At the ML-r2SCAN meta-GGA level, amorphous W43Hf31K26 oxide (remark: a learned potential made the glass) shows an ε(0) of 10.2. At the ML-r2SCAN meta-GGA level, amorphous In36Sb33Zn25Ge6 oxide (remark: a learned potential made the glass) shows an ε(0) of 14.8. At the ML-r2SCAN meta-GGA level, glassy Si0.72N0.28 (mass density 2.577 g cm⁻³) (remark: a learned potential made the glass) shows an ε(0) of 14.9. According to ML-r2SCAN meta-GGA, glassy Ge17S27Sb12Te44 (remark: a learned potential made the glass) has an ε(0) of 20.8.